Approximate values from a learned model for materials that may not exist.

1. Zr2SnGeSbTe (P4mm): ML-DFT-r2SCAN shear modulus 63 GPa
2. VCrCoSi (F$\bar{4}$3m): ML-DFT-r2SCAN shear modulus 144 GPa
3. Tl$_{3}$TeCl$_{7}$ (Cm): ML-DFT-r2SCAN shear modulus 4.3 GPa
4. Sn$_{2}$S (P2$_{1}$/m): ML-r²SCAN+D4 shear modulus 15 GPa
5. Ba3Si (Im-3m): ML-r²SCAN+rVV10 shear modulus 11 GPa
6. Ni$_{2}$O$_{2}$·H$_{2}$O (P$\bar{1}$): ML-r²SCAN+U shear modulus 49 GPa
7. NiRhPd$_{6}$ (P4/mmm): ML-DFT-r2SCAN shear modulus 66 GPa
8. Ti$_{2}$Fe$_{2}$Ru$_{2}$S$_{4}$N (C2/m): ML-DFT-r2SCAN shear modulus 65 GPa
9. InRh$_{2}$Ge$_{2}$ (P$\bar{3}$m1): ML-DFT-r2SCAN shear modulus 42 GPa
10. C12H22F3OP (Cc): ML-r²SCAN+rVV10 shear modulus 4.5 GPa
11. CuMgSn$_{2}$Se$_{4}$ (P2/m): ML-DFT-r2SCAN shear modulus 29 GPa
12. Co$_{2}$Ni$_{2}$Pt (C2/m): ML-DFT-r2SCAN shear modulus 93 GPa